Predictions of a model fitted to DFT for real and hypothetical materials:

Formula, Method, φBn [eV]
V(110)/Ta₂O₅(111) interface, ML-r²SCAN+rVV10 with HSE06 band edges, 0.6